{"compound": "glassy Ta14Ge18As15Se53", "method": "ML-r2SCAN+rVV10", "remark": "a learned potential made the glass", "formation energy [eV/atom]": -0.34}